Estimated by a model fitted to DFT

Within estimated r2SCAN+rVV10, body-centered cubic W(100) deposited on tetragonal Ca4Sb2O(001) (remark: this method failed a lab check: work of separation) is found to have an ideal work of separation (W_sep) of 1.68 J/m2. hexagonal MgB2(10-11) deposited on A15 Nb3Au(110) was studied in estimated r2SCAN+rVV10, where its ideal work of separation (W_sep) equals 4.15 J/m2. Within estimated r2SCAN+rVV10, hexagonal Pt2Ge(10-11) deposited on 3C-Ag(111) is found to have an ideal work of separation (W_sep) of 2.34 J/m2. Pm-3m ThTe(110) on Pm-3m LaPd3(100) was studied in estimated r2SCAN+rVV10, where its ideal work of separation (W_sep) equals 2.97 J/m2. body-centered cubic Na(100) deposited on tetragonal BaNb4O6(100) was studied in estimated r2SCAN+rVV10, where its ideal work of separation (W_sep) equals 0.82 J/m2. Pm-3m NdCd(111) on P63/mmc ZrNi3(0001) was studied in estimated r2SCAN+rVV10, where its ideal work of separation (W_sep) equals 3.15 J/m2. Pm-3m NdCd(111) on Fm-3m ZrO2(111) was studied in estimated r2SCAN+rVV10 (remark: this method failed a lab check: work of separation), where its ideal work of separation (W_sep) equals 1.3 J/m2. tetragonal MoO2(100) deposited on cubic TmMg(100) was studied in estimated r2SCAN+rVV10, where its ideal work of separation (W_sep) equals 3.69 J/m2.